ordered Mg0.25Hg0.25Cd0.5S (I-42m, tetragonal), Li-for-Hg substitution (LiHg), in the growth regime where the defect forms most readily by ML-r²SCAN+rVV10 with HSE06 band edges (remark: further charges may be stable) -> defect formation enthalpy with the Fermi energy at midgap 0.37 eV